Crystal & Functional & Remark & Result \\
\hline
In0.875Ga0.125As/In0.0625Al0.9375P on In0.0625Al0.9375P(001) & ML-HSE06 + SOC & this method failed a lab check & conduction band lineup (In$_{0.0625}$Al$_{0.9375}$P measured from In$_{0.875}$Ga$_{0.125}$As) 0.4 eV \\
In0.5625Ga0.4375As/AlAs on GaAs(001) & ML-HSE06 + SOC & this method failed a lab check & conduction band lineup (AlAs measured from In$_{0.5625}$Ga$_{0.4375}$As) 0.5 eV \\
GaP$_{0.6875}$As$_{0.3125}$/Al$_{0.875}$Ga$_{0.125}$As$_{0.625}$P$_{0.375}$ interface, (110) orientation, at the in-plane lattice constant of ZnTe & ML-HSE06 + SOC & this method failed a lab check & conduction band lineup (Al$_{0.875}$Ga$_{0.125}$As$_{0.625}$P$_{0.375}$ measured from GaAs$_{0.3125}$P$_{0.6875}$) 0.4 eV \\
In$_{0.5}$Al$_{0.5}$As$_{0.9375}$Sb$_{0.0625}$/Zn$_{0.4375}$Mg$_{0.5625}$S$_{0.9375}$Te$_{0.0625}$ interface, (001) orientation, at the in-plane lattice constant of AlAs$_{0.625}$Sb$_{0.375}$ & ML-HSE06 + SOC & this method failed a lab check & conduction band lineup (Zn$_{0.4375}$Mg$_{0.5625}$S$_{0.9375}$Te$_{0.0625}$ measured from In$_{0.5}$Al$_{0.5}$As$_{0.9375}$Sb$_{0.0625}$) 0.3 eV \\
In$_{0.6875}$Ga$_{0.3125}$As$_{0.4375}$Sb$_{0.5625}$/AlSb$_{0.875}$As$_{0.125}$ interface, (001) orientation, at the in-plane lattice constant of AlAs$_{0.625}$Sb$_{0.375}$ & ML-HSE06 + SOC & this method failed a lab check & conduction band lineup (AlAs$_{0.125}$Sb$_{0.875}$ measured from In$_{0.6875}$Ga$_{0.3125}$As$_{0.4375}$Sb$_{0.5625}$) 0.6 eV \\
Ga$_{0.9375}$Al$_{0.0625}$N/GaSb interface, (0001) orientation, at the in-plane lattice constant of AlN & ML-HSE06 + SOC & this method failed a lab check & conduction band lineup (GaSb measured from Al$_{0.0625}$Ga$_{0.9375}$N) -0.3 eV \\
GaAs/Al$_{0.875}$Ga$_{0.125}$As$_{0.75}$Sb$_{0.25}$ interface, (001) orientation, at the in-plane lattice constant of GaAs & ML-HSE06 + SOC & this method failed a lab check & conduction band lineup (Al$_{0.875}$Ga$_{0.125}$As$_{0.75}$Sb$_{0.25}$ measured from GaAs) 0.1 eV \\
Ge$_{0.71875}$Si$_{0.28125}$/Ge$_{0.25}$Si$_{0.75}$ interface, (001) orientation, at the in-plane lattice constant of Si$_{0.5}$Ge$_{0.5}$ & ML-HSE06 + SOC & this method failed a lab check & conduction band lineup (Si$_{0.75}$Ge$_{0.25}$ measured from Si$_{0.28125}$Ge$_{0.71875}$) -0.4 eV \\
Cd0.8125Zn0.1875S0.375Se0.625/In0.875Ga0.125As on ZnTe(110) & ML-HSE06 + SOC & this method failed a lab check & conduction band lineup (In$_{0.875}$Ga$_{0.125}$As measured from Cd$_{0.8125}$Zn$_{0.1875}$S$_{0.375}$Se$_{0.625}$) -0.3 eV \\
In0.625Al0.0625Ga0.3125As/In0.3125Al0.375Ga0.3125As on GaAs(001) & ML-HSE06 + SOC & this method failed a lab check & conduction band lineup (In$_{0.3125}$Al$_{0.375}$Ga$_{0.3125}$As measured from In$_{0.625}$Al$_{0.0625}$Ga$_{0.3125}$As) 0.5 eV \\
Hg$_{0.1875}$Zn$_{0.3125}$Mg$_{0.5}$S/Ga$_{0.8125}$In$_{0.1875}$As interface, (001) orientation, at the in-plane lattice constant of In$_{0.25}$Al$_{0.75}$As$_{0.25}$P$_{0.75}$ & ML-HSE06 + SOC & this method failed a lab check & conduction band lineup (In$_{0.1875}$Ga$_{0.8125}$As measured from Hg$_{0.1875}$Zn$_{0.3125}$Mg$_{0.5}$S) -0.1 eV \\
HgSe/Ga$_{0.25}$Al$_{0.75}$As interface, (110) orientation, at the in-plane lattice constant of InAs & ML-HSE06 + SOC & this method failed a lab check & conduction band lineup (Al$_{0.75}$Ga$_{0.25}$As measured from HgSe) 1.1 eV \\